LiSnSb (P4/nmm) by ML-PBEsol+SOC -> intrinsic resistivity at 300 K 44.4 micro-ohm cm
Zr₃TiC₃ (Cmcm) by ML-r2SCAN -> intrinsic resistivity at 300 K 32.8 micro-ohm cm
Sr₂NiSn₆ (Amm2) by ML-r2SCAN -> intrinsic resistivity at 300 K 36.6 micro-ohm cm
Pd₂Ru₃Rh₅Pb₅ (P3₁) by ML-r2SCAN -> intrinsic resistivity at 300 K 85 micro-ohm cm
Sc₄MgC₂Sb (P3̄1m) by ML-PBEsol -> intrinsic resistivity at 300 K 29.1 micro-ohm cm
La₂Ni₄CoB₄ (C2/m) by ML-r2SCAN -> intrinsic resistivity at 300 K 64 micro-ohm cm
TiVSn2Pd (Fddd) by ML-r2SCAN -> intrinsic resistivity at 300 K 93 micro-ohm cm
LaNiAl₂ (Cmcm) by ML-r2SCAN -> intrinsic resistivity at 300 K 35.7 micro-ohm cm
Hf₅Al₆Fe₆Ru₅ (P2/m) by ML-PBEsol+SOC -> intrinsic resistivity at 300 K 78 micro-ohm cm
Er3PdAl3Ge2 (P-62m) by ML-r2SCAN -> intrinsic resistivity at 300 K 46.0 micro-ohm cm
Ho₆ThTi₉Cu₅Ir₃ (P3̄m1) by ML-r2SCAN -> intrinsic resistivity at 300 K 136 micro-ohm cm
Ti₁₂In₃Mo₅N₁₉ (C2) by ML-r2SCAN -> intrinsic resistivity at 300 K 104 micro-ohm cm
Ba₃Fe₄Ni₄Sn₆ (R3) by ML-PBEsol -> intrinsic resistivity at 300 K 130 micro-ohm cm
DyCuRhGa₂ (I4mm) by ML-r2SCAN -> intrinsic resistivity at 300 K 23.7 micro-ohm cm
CaCu4Sb2 (P42/mnm) by ML-r2SCAN -> intrinsic resistivity at 300 K 22.0 micro-ohm cm
Hf₃HgB₅ (P3̄m1) by ML-r2SCAN -> intrinsic resistivity at 300 K 14.4 micro-ohm cm